Estimates, from a fitted model

Columns: ML-estimated band gap [electron volts]; ML-estimated mean atomic volume [Å³]; ML-estimated Debye temperature θ_D [K]; ML-estimated shear modulus [GPa]; ML-estimated bulk modulus K [GPa]
P2_1/c Ba2CeRuO6 1.32 15.0 352 55 131
Mn0.84Zn0.16SiN2 3.72 11.0 681 90 187
CsCd4In5S0.1Se11.9 1.75 29 166 14 27.0
Cu2HgTeO6 2.33 12.6 295 34 75
R-3m Cs4Au2CdCl12 2.25 30 130 7.2 13.7
Nd2BiCuS5 1.35 22 264 34 70
Tl2SnSb2S6 1.55 26 175 14 24.7
Na2K2TeO5 3.63 14.8 375 28 52
Rh0.07TePb0.93 0.27 32 163 22 39.9
Na11Hg3S2O13 3.08 14.6 288 20 42.8
Bi0.26Y0.74VO4 2.90 13.5 403 44 127
Al0.7In0.3As0.75Sb0.25 1.58 26 306 34 66
Ga0.832In0.168As0.3P0.7 2.04 22 373 46 79
DyNaS3Zn 3.15 22 271 24 44.3
CsPdCO3F 2.64 17.0 220 15 29.4
MgBr1.2Cl0.8 6.53 25 223 12 23.0
Ca3DyRhO6 2.53 12.8 466 68 135
VIr0.2Ru0.8O3 0.15 10.1 516 90 236
Mg1.96Zn0.04SiO4 8.23 10.0 773 90 142
VMg2BiO6 2.94 12.9 393 41 79
LaY3S6 2.36 24 309 33 75
Pbca SrPH3O5 7.25 10.9 401 24 47.2
K4Nb3Se15 1.57 29 163 9 18.0
Cd0.9Zn0.1SiAs2 1.58 23 282 34 73
Rb1.66Fe0.5Ti7.5O16 2.33 12.5 519 59 143
Na1.95Li0.05O 3.51 14.1 498 31 53
GeSnSe3 1.55 27 179 14 21.0
Ag3LaSe3 1.20 24 186 19 52
CaV10O15 0.34 10.2 608 80 182
Sr4.0035Ba4.0035Ge2.043Sb7.949Te24 0.48 34 166 16 30.0
CsSb(PtO3)3 1.90 15.2 276 39 83
Na2As2Zn3Te8 0.94 30 153 10 21.6